Estimated by a model fitted to DFT

At the estimated r2SCAN+rVV10 level, a film of TiIr3(110) on IrO2(100) shows a work of separation of 3.7 J/m².
At the estimated r2SCAN+rVV10 level, a film of MgCl2(0001) on Bi2Se3(0001) shows a work of separation of 0.17 J/m².
According to estimated r2SCAN+rVV10, a film of Cr2AlC(10-10) on WS2(0001) (remark: this method failed a lab check: work of separation) has a work of separation of 0.47 J/m².
According to estimated r2SCAN+rVV10, a film of Nb2GaC(0001) on B13C2(01-15) has a work of separation of 4.61 J/m².
At the estimated r2SCAN+rVV10 level, a film of CoSi(100) on LiI(110) (remark: this method failed a lab check: work of separation) shows a work of separation of 0.5 J/m².
According to estimated r2SCAN+rVV10, a film of Pt2Ge3(100) on Ta(100) has a work of separation of 4.42 J/m².
At the estimated r2SCAN+rVV10 level, a film of InTe(100) on MgF2(100) (remark: this method failed a lab check: work of separation) shows a work of separation of 0.24 J/m².
According to estimated r2SCAN+rVV10, Ca(111) on N-ended Ti3AlN(111) (antiperovskite structure) (remark: this method has passed no lab check, and failed one on pairs that react) has a work of separation of 2.2 J/m².
At the estimated r2SCAN+rVV10 level, Pm-3m TiIr3(100) on Cmcm YSi(001) shows a work of separation of 3.99 J/m².
According to estimated r2SCAN+rVV10, P-421c Pd4Se(100) on Pm-3m PrCd(100) has a work of separation of 4.15 J/m².
According to estimated r2SCAN+rVV10, P63/mcm Zr5Ge3(10-10) on Im-3m W(110) has a work of separation of 4.89 J/m².
At the estimated r2SCAN+rVV10 level, a film of HfIr3(100) on La2O2S(01-11) (remark: this method failed a lab check: work of separation) shows a work of separation of 1.92 J/m².
According to estimated r2SCAN+rVV10, a film of LiTl(111) on Ba2ZrO4(001) (remark: this method failed a lab check: work of separation) has a work of separation of 1.14 J/m².
According to estimated r2SCAN+rVV10, a film of BaSiO3(001) on ZnF2(101) has a work of separation of 1.11 J/m².
At the estimated r2SCAN+rVV10 level, a film of VB2(10-12) on VNi3(101) shows a work of separation of 4.91 J/m².
At the estimated r2SCAN+rVV10 level, Fm-3m Cu(100) on I4/mmm TiGa3(001) shows a work of separation of 3.02 J/m².